Surrogate-model predictions

formula	symmetry	system	theory	remark	result
theta-Al2O3	C2/m	substitutional niobium on the aluminum sublattice next to an aluminum vacancy	surrogate HSE06	-	defect-pair binding energy for Nb_Al(0) + v_Al(-3) → Nb_Al–v_Al(-3) 0.35 eV
zinc-blende GaAs	-	complex of titanium on the gallium site and the gallium vacancy	surrogate HSE06	-	binding energy (positive if they attract) (Fermi level at mid-gap) 0.91 eV
SiC	-	N_C with a neighbouring V_C carrying total charge +1, 4H	ML-estimated HSE06	-	migration barrier 4.08 eV
α-quartz GeO2	P3121	In_Ge-V_O pair	ML-HSE06	-	energy released by the reaction In_Ge(-1) + v_O(0) → In_Ge–v_O(-1) 0.62 eV
wurtzite AlN	P63mc	single Ca atom replacing Al and Te at a site normally held by N side by side	ML-estimated HSE06	-	E_B (neutral) 5.05 eV
beta-Si3N4	-	substitutional Se on the N site and the Te-on-N substitution side by side	estimated HSE06	-	equilibrium binding energy at the conduction band's bottom 0.08 eV
Hf0.5Zr0.5O2 in hafnia's polar orthorhombic form, with Hf and Zr in alternate (001) planes	-	N at a site normally held by O and a single Cd atom replacing Zr side by side	ML-predicted HSE06	-	binding energy with pair and constituents neutral 2.92 eV
m-ZrO2	-	extra O atom between lattice sites next to Be at an interstitial site	surrogate HSE06	shallow levels aren't counted	energy of the +2/0 transition above the valence band top 1.82 eV
monoclinic HfO2	-	nearest-neighbour configuration of Li on the Hf sublattice and the Mg-on-Hf substitution	surrogate HSE06	shallow levels aren't counted	0/-1 level relative to the VBM 1.05 eV
β-Ga2O3	-	interstitial Se atoms [+2]	ML-r2SCAN	-	migration energy 0.71 eV